{"formula": "Mg₃Se₂S", "sg": "Cmc2₁", "xc": "ML-r²SCAN+rVV10", "conduction-band effective mass [m_e]": 0.241}
{"formula": "Na₂LiCa₃V₃O₁₂", "sg": "I4̄", "xc": "ML-r²SCAN", "conduction-band effective mass [m_e]": 6.8}
{"formula": "Li4BaB2N4", "sg": "P-1", "xc": "ML-r²SCAN", "conduction-band effective mass [m_e]": 0.98}
{"formula": "Sn₂CoF₆", "sg": "P4₂/mnm", "xc": "ML-r²SCAN+U", "conduction-band effective mass [m_e]": 2.67}
{"formula": "ZrSnSeTe₃", "sg": "R3", "xc": "ML-r²SCAN+rVV10", "conduction-band effective mass [m_e]": 0.66}
{"formula": "Y₂NSBr", "sg": "C2/m", "xc": "ML-r²SCAN+rVV10", "conduction-band effective mass [m_e]": 1.20}
{"formula": "NiPdPt₂O₆", "sg": "Cmmm", "xc": "ML-r²SCAN+U", "conduction-band effective mass [m_e]": 2.58}
{"formula": "Te₃H₃₂C₂₈BrN₇", "sg": "P1̄", "xc": "ML-r²SCAN+rVV10", "conduction-band effective mass [m_e]": 5.4}
{"formula": "Ba₂CaAs₂", "sg": "P3̄m1", "xc": "ML-r²SCAN+rVV10", "conduction-band effective mass [m_e]": 0.45}
{"formula": "BaGe(AsS₄)₂", "sg": "C2/m", "xc": "ML-r²SCAN", "conduction-band effective mass [m_e]": 0.70}
{"formula": "CaCuCrS₃", "sg": "Cm", "xc": "ML-r²SCAN", "conduction-band effective mass [m_e]": 1.93}
{"formula": "C₃₀B₃₀CaN₄", "sg": "P1̄", "xc": "ML-r²SCAN+rVV10", "conduction-band effective mass [m_e]": 1.09}
{"formula": "Cs₂Na₄Zn₃Se₂S₄", "sg": "P1̄", "xc": "ML-r²SCAN+rVV10", "conduction-band effective mass [m_e]": 0.29}
{"formula": "CsRbMgPb", "sg": "P2₁/m", "xc": "ML-r²SCAN", "conduction-band effective mass [m_e]": 0.210}
{"formula": "K₆Be₂Mo₃F₂₂", "sg": "P6₃mc", "xc": "ML-r²SCAN", "conduction-band effective mass [m_e]": 41}
{"formula": "SrTa₂O₃(PO₄)₂", "sg": "R3̄m", "xc": "ML-r²SCAN", "conduction-band effective mass [m_e]": 0.84}
{"formula": "CuAlSbS₄", "sg": "I4̄", "xc": "ML-r²SCAN", "conduction-band effective mass [m_e]": 2.31}
{"formula": "hexachloroethane", "sg": "Pnma", "xc": "ML-r²SCAN+rVV10", "conduction-band effective mass [m_e]": 2.8}
{"formula": "YPSe3S", "sg": "Amm2", "xc": "ML-r²SCAN+rVV10", "conduction-band effective mass [m_e]": 0.56}
{"formula": "ScPoBr", "sg": "Pmmn", "xc": "ML-r²SCAN+rVV10", "conduction-band effective mass [m_e]": 0.99}
{"formula": "CdK₂TiS₄", "sg": "I4̄2m", "xc": "ML-r²SCAN", "conduction-band effective mass [m_e]": 1.82}
{"formula": "La₂Ga₃PoSe₆", "sg": "P321", "xc": "ML-r²SCAN+rVV10", "conduction-band effective mass [m_e]": 0.78}
{"formula": "Ba₃BiCrS₆", "sg": "R3̄c", "xc": "ML-r²SCAN+rVV10", "conduction-band effective mass [m_e]": 3.3}
{"formula": "CaAlNbO₅", "sg": "P1", "xc": "ML-r²SCAN", "conduction-band effective mass [m_e]": 1.94}